amorphous tantalum-zirconium-tungsten-boron (22 at.% Ta, 14 at.% Zr, 12 at.% W and 52 at.% B) | ML-r²SCAN (remark: a learned potential made the glass) | formation energy -0.33 eV/atom
amorphous Hf41Si32Zr27 oxide | ML-r2SCAN+rVV10 (remark: a learned potential made the glass) | formation energy -3.44 eV/atom